Estimated by a model fitted to DFT

tetragonal manganese(II) fluoride (100) deposited on cubic aluminum phosphide (110); ML-estimated r2SCAN+rVV10; interfacial work of separation 1.09 J/m²
titanium nitride (001)/scandium phosphate (100); ML-estimated r2SCAN+rVV10 (remark: this method failed a lab check: a work of adhesion's change between two substrates); interfacial work of separation 0.8 J/m²
tetragonal dimolybdenum nitride (001) deposited on trigonal Ag2BaS2 (10-11); ML-estimated r2SCAN+rVV10 (remark: this method failed a lab check: work of separation); interfacial work of separation 1.34 J/m²
tetragonal hafnium dihydride (101) deposited on cubic AuZn (111); ML-estimated r2SCAN+rVV10; interfacial work of separation 2.04 J/m²